These calculated values have been blurred a little, so none is exact

- HfSiO4 (I41/amd), fluorine atom occupying an oxygen site beside a boron atom occupying a silicon site: approximate HSE06 fixed-charge binding energy (q = 0) 1.79 eV
- monoclinic HfO2 (P21/c), Ca at a site normally held by Hf directly beside the H interstitial: approximate HSE06 charge-conserving binding energy for Ca_Hf(-2) + H_i(+1) → Ca_Hf–H_i(-1) 0.91 eV
- wurtzite GaN, complex of a single H interstitial and one F atom in place of a host N atom at nearest-neighbour separation: approximate HSE06 Fermi-level-dependent binding energy at the valence band's top -1.38 eV
- zinc-blende ZnSe (F-43m), Al_Zn-V_Se complex: approximate HSE06 pair binding energy (Al_Zn(+1) + v_Se(0) → Al_Zn–v_Se(+1)) -0.24 eV
- c-In2O3, one Si atom in place of a host In atom adjacent to the W_In substitutional defect: approximate HSE06 binding energy of the complex formed via Si_In(+1) + W_In(+3) → Si_In–W_In(+4) -0.15 eV
- rhombohedral LaAlO3, Mg_Al-V_La complex: approximate HSE06 fixed-charge binding energy for Mg_Al(-1) + v_La(-3) → Mg_Al–v_La(-4) -0.07 eV
- 2H-MoS2 (P63/mmc), nearest-neighbor pair of the Mo vacancy and substitutional Se on the S sublattice: approximate HSE06 (remark: Se_S–v_Mo(-3) may not be converged; v_Mo(-3) may not be converged) binding energy (positive if they attract) (Se_S(0) + v_Mo(-3) → Se_S–v_Mo(-3)) 0.37 eV
- zinc-blende GaAs, complex of Be substituting for Ga and a missing Ga atom: approximate HSE06 (remark: Be_Ga–v_Ga can rearrange into a lower defect; v_Ga can rearrange into a lower defect) complex binding energy, Be_Ga(-1) + v_Ga(-1) → Be_Ga–v_Ga(-2) 0.24 eV
- monoclinic ZrO2, Ca_Zr-Ge_Zr pair: approximate HSE06 (remark: the host may rearrange around Ca_Zr–Ge_Zr(0); the host may rearrange around Ca_Zr(0)) binding energy for E_F pinned at the host's own trapped hole's level 0.66 eV
- wurtzite ZnO (P63mc), N replacing an O atom paired with S on the O site: approximate HSE06 (remark: N_O–S_O can rearrange into a lower defect) binding energy (positive if they attract) (N_O(+2) + S_O(0) → N_O–S_O(+2)) 0.82 eV
- diamond cubic Si (Fd-3m), phosphorus atom occupying a silicon site beside arsenic in place of one silicon atom: approximate HSE06 stabilization energy of the pair in As_Si(+1) + P_Si(+1) + e⁻ → As_Si–P_Si(+1) -0.34 eV
- HfZrO4 (Pc), complex of one Si atom in place of a host Hf atom and Sc occupying one Hf site at nearest-neighbour separation, an ordered alloy: approximate HSE06 pair binding energy at total charge 0 0.08 eV
- sapphire (Al2O3), substitutional carbon on the oxygen sublattice next to a Zr_Al substitution: approximate HSE06 binding energy (positive if they attract) (C_O(+1) + Zr_Al(+1) → C_O–Zr_Al(+2)) 0.13 eV
- beta-Ga2O3, nearest-neighbor pair of zirconium in place of one gallium atom and fluorine on the oxygen site: approximate HSE06 complex binding energy, F_O(+1) + Zr_Ga(+1) → F_O–Zr_Ga(+2) -0.82 eV
- cassiterite (SnO2), In_Sn substitutional defect with Ga substituting for Sn as its nearest neighbour: approximate HSE06 binding energy of the -1 complex 0.42 eV
- wurtzite AlN, Be on Al's site next to Zr on Al's site: approximate HSE06 stabilization energy of the pair in Be_Al(-1) + Zr_Al(0) → Be_Al–Zr_Al(-1) 0.85 eV